Task: estimate the ML-r²SCAN result for EuFe3Ni3 in P63/mmc.
Answer: predicted electronic band gap 0.00 eV